Surrogate-model predictions

## bixbyite Y2O3, zinc at an yttrium site beside nitrogen on the oxygen site
estimated HSE06 results
remark: shallow levels aren't counted
transition level below conduction band (+4/+3): 5.36 eV

## α-Al2O3, Sb in interstitial configuration [+3]
surrogate HSE06 results
migration barrier: 2.97 eV

## monoclinic Ga2O3, Mg_Ga-F_i complex
ML-HSE06 results
binding energy of the -1 complex: 0.47 eV

## zinc-blende AlAs [F-43m], Cd on Al's site next to Zr on Al's site
surrogate HSE06 results
binding energy for Cd_Al(-1) + Zr_Al(0) → Cd_Al–Zr_Al(-1): 0.1 eV

## cubic In2O3, Hf on In's site next to Sc on In's site
ML-estimated HSE06 results
binding energy in the neutral charge state: 0.08 eV

## diamond (C), Ge on a lattice site paired with a vanadium interstitial defect
surrogate HSE06 results
binding energy (positive if they attract) (Ge_C(0) + vanadium_i(0) → Ge_C–vanadium_i(0)): 0.85 eV

## Y3Al5O12, interstitially diffusing Bi carrying total charge +1, garnet
ML-predicted r2SCAN results
activation energy for migration: 0.98 eV

## hexagonal BN, nearest-neighbour configuration of one Cu atom in an interstitial position and a vacancy on the N sublattice
surrogate HSE06 results
binding energy of the -1 complex: 3.36 eV

## zinc-blende ZnS, N at a site normally held by S and the Li_i defect on neighbouring sites
surrogate HSE06 results
pair binding energy for a Fermi level at mid-gap: 0.92 eV

## 2H-AlN, Fe at an interstitial site as a nearest neighbour of interstitial H
ML-HSE06 results
binding energy (positive if they attract) (Fe_i(+2) + H_i(+1) → Fe_i–H_i(+3)): -0.89 eV

## Ge-I, nearest-neighbour pair of substitutional Al on the Ge site and interstitial C
ML-estimated HSE06 results
binding energy with pair and constituents neutral: 1.07 eV

## wurtzite GaN, nearest-neighbor pair of chlorine substituting for nitrogen and boron replacing a gallium atom
ML-estimated HSE06 results
remark: shallow levels aren't counted
ε(+2/0) above the valence band maximum: 2.94 eV

## α-quartz SiO2, Ca-on-Si substitution as a nearest neighbour of Na at an interstitial site
ML-estimated HSE06 results
binding energy (attraction positive) for Ca_Si(+1) + Na_i(+1) → Ca_Si–Na_i(+2): 0.18 eV

## 4H-SiC, Cl substituting for C as a nearest neighbour of substitutional Pt on the Si site
ML-estimated HSE06 results
remark: shallow levels aren't counted
depth of the 0/-1 level below the CBM: 0.81 eV

## monoclinic ZrO2, Ga_Zr substitutional defect and the Ag-on-Zr substitution on neighbouring sites
estimated HSE06 results
remark: shallow levels aren't counted
E(0/-1) − E_VBM: 0.99 eV

## HfZrO4 [Pc], complex of substitutional Sc on the Hf sublattice and Y at a Zr site, an ordered alloy
estimated HSE06 results
binding energy at E_F = the conduction band's bottom: -0.14 eV